Estimates, from a fitted model

Columns: ML-estimated band gap [eV]; ML-estimated melting point [kelvin]
BiSeH 0.75 621
HfMg4N4 2.83 2017
P0.06Si0.94C 2.64 2652
Ti0.3Hf0.7O2 3.64 2340
MgSiAg2S4 [I-4] 3.22 1229
MoSe1.87Te0.13 1.43 1496
EuGa0.25Sc0.75O3 3.30 2178
Rb2Mo3Te3S16 1.66 845
SrLaO2(NO3) [Cm] 4.00 1416
SrTeMo2O9 3.14 1091
Ba2HgS4.95O0.05 2.40 1171
Zr0.729Nb0.081Se2 0.77 1572
KAl0.2Ga0.8O2 4.90 1569
Sc(NaSe)3 2.20 1195
YAgS2 2.59 1456
Tl2AlInSe4 1.59 1083
Zn2AgBBr2O3 [R32, No. 155] 4.30 998
Pr4Ti3O12 [P-1, No. 2] 3.68 2015
SnS0.4Se1.6 1.36 900
Ni0.95Ca0.05WO4 2.96 1740
LiNb0.24Ta0.76O3 4.13 1648
Na2CuH6Pb2O9 2.37 788
Pt0.97Ni0.03O2 1.29 1453
Na2SrGeO4 4.78 1674
S0.04O0.96 3.53 205
SnS1.63Se0.37 1.93 977
Be2CO4 [R-3, No. 148] 7.84 1308
MgZn2In2Se5S 2.38 1319
Zn0.93Cd0.07Te 2.21 1428
TbH5Ti2O8 3.65 1037
SiC0.94B0.06 2.50 2480
AlCuSe1.28O0.72 2.32 1393